Estimated by a model fitted to DFT

| crystal | space group | system | method | remark | result |
|---|---|---|---|---|---|
| Si2N2O | Cmc21 | O on N's site next to interstitial K | ML-HSE06 | shallow levels aren't counted | energy of the 0/-2 transition above the valence band top 5.27 eV |
| germanium | - | C on Ge's site next to Re on Ge's site | estimated HSE06 | shallow levels aren't counted | transition level for +1/0 relative to the VBM 0.59 eV |
| GeO2 | P42/mnm | W interstitial in charge state 0, rutile | ML-r2SCAN | - | migration enthalpy 1.88 eV |
| wurtzite GaN | - | one N atom in an interstitial position immediately neighbouring a single La atom replacing Ga | ML-predicted HSE06 | shallow levels aren't counted | +3/+2 level relative to the VBM 0.39 eV |
| silicon | - | P on Si's site next to interstitial Na | ML-HSE06 | - | fixed-charge binding energy (q = 0) 0.07 eV |
| hexagonal BN | - | complex of cadmium at a boron site and an oxygen atom occupying a nitrogen site | ML-predicted HSE06 | shallow levels aren't counted | transition level above valence band (0/-1) 5.3 eV |
| 4H-SiC | - | Pd on Si's site next to Sc on Si's site | ML-HSE06 | shallow levels aren't counted | 0/-1 level relative to the VBM 0.81 eV |
| CuAu-I ordered InGaAs2 | - | Cl_As-P_As pair, an ordered alloy | ML-estimated HSE06 | - | binding energy in the neutral charge state 0.14 eV |
| bixbyite Y2O3 | - | one Ti atom in place of a host Y atom paired with a single Al atom replacing Y at nearest-neighbour distance | estimated HSE06 | - | binding energy (positive if they attract) (Al_Y(-1) + Ti_Y(-1) → Al_Y–Ti_Y(-2)) 0.18 eV |
| HfSiO4 | I41/amd | complex of Cl on the O sublattice and the Cl-on-O substitution at nearest-neighbour separation | ML-estimated HSE06 | - | binding energy when E_F lies at mid-gap 0.02 eV |
| Si3N4 | P63/m | O_N + V_N complex carrying total charge 0, β-phase | ML-HSE06 | - | kinetic barrier to long-range diffusion 5.17 eV |
| α-Al2O3 | R-3c | V_O-Cr_i complex | surrogate HSE06 | shallow levels aren't counted | transition level above valence band (0/-1) 6.87 eV |
| β-Ga2O3 | - | C_i-Ni_i pair | surrogate HSE06 | - | complex binding energy, C_i(+1) + Ni_i(+1) → C_i–Ni_i(+2) 0 eV |
| wurtzite AlN | - | interstitial C in the first coordination shell of the Y-on-Al substitution | ML-estimated HSE06 | - | fixed-charge binding energy for Y_Al(0) + C_i(+1) → Y_Al–C_i(+1) 0.48 eV |
| α-quartz SiO2 | - | substitutional Zr on the Si site immediately neighbouring Fe at an interstitial site | ML-estimated HSE06 | - | E_B (neutral) 0.5 eV |
| ceria (CeO2) | Fm-3m | La_Ce substitutional defect in the first coordination shell of substitutional Ga on the Ce site | estimated HSE06 | - | association energy for Ga_Ce(+1) + La_Ce(-1) → Ga_Ce–La_Ce(0) 0.95 eV |